Rough figures, taken from calculations and perturbed at random

We ran approximate HSE06 on the In_Si-S_Si complex in silicon and found that its binding energy (Fermi level at mid-gap) is 1.5 eV.
When F on the O site paired with substitutional Sn on the Si sublattice in α-quartz SiO2 in P3221 is calculated with approximate HSE06, the pair binding energy for a Fermi level at mid-gap is 0.82 eV.
We ran approximate HSE06 on the 1NN complex of an extra Cu atom between lattice sites with the Al_Hf substitutional defect in monoclinic HfO2 and found that its neutral binding energy is 5.11 eV.
When the Al_Si-O_C pair in 4H-SiC in P63mc is calculated with approximate HSE06, the binding energy (positive if they attract) (Al_Si(-1) + O_C(+2) → Al_Si–O_C(+1)) is 1.94 eV.
We ran approximate HSE06 on Zr occupying one Al site and Ge on the Al sublattice side by side in alpha-Al2O3 in R-3c (remark: some electrons of Ge_Al–Zr_Al(-4) may be the host's own; Ge_Al–Zr_Al(-4) may not be converged; the host may rearrange around Ge_Al–Zr_Al(-4); some electrons of Ge_Al(-3) may be the host's own) and found that its Fermi-level-dependent binding energy at the conduction band's bottom is 1.04 eV.
We ran approximate HSE06 on Mn substituting for Ga immediately neighbouring the Be_i defect in wurtzite GaN in P63mc and found that its binding energy (positive if they attract) (between neutral defects) is 2.86 eV.